Estimates for ideal, clean interfaces

ML-r²SCAN+rVV10 gives Fddd TiSi2(010) on I4/mmm In(101) a work of separation of 1.7 J/m².
ML-r²SCAN+rVV10 gives tetragonal Hf3Ge2(110) grown on tetragonal KAgO(101) (remark: this method failed a lab check: work of separation) a work of separation of 1.82 J/m².
ML-r²SCAN+rVV10 predicts that CsCl-type NdCd(111) grown on tetragonal Hf2Ge(112) has a work of separation of 2.93 J/m².
ML-r²SCAN+rVV10 predicts that Sc(0001) on LiTaO3(11−20) (lithium niobate structure) (remark: this method failed a lab check: a work of adhesion's change between two substrates) has a work of separation of 2.61 J/m².
ML-r²SCAN+rVV10 predicts that Ni(001) on C(0001) (graphite structure) (remark: this method failed its lab check) has a work of separation of 0.63 J/m².
ML-r²SCAN+rVV10 predicts that orthorhombic Pd3S(001) grown on monoclinic HfSe3(001) (remark: this method failed a lab check: work of separation) has a work of separation of 1.37 J/m².
ML-r²SCAN+rVV10 gives the V2C(111) (ζ-Fe2N structure)–Ti(0001) interface (remark: this method has passed no lab check, and failed one on pairs that react) a work of separation of 4.57 J/m².
ML-r²SCAN+rVV10 gives Cmcm ScGe2(001) on Pmc21 AlGaN2(010) [wurtzite (10-10)] (remark: this method failed a lab check: work of separation) a work of separation of 1.76 J/m².